According to ML-r2SCAN+rVV10 and r2SCAN, InGaAg2TeSe3 (space group P1) has an elastic stiffness C44 of 17.1 GPa.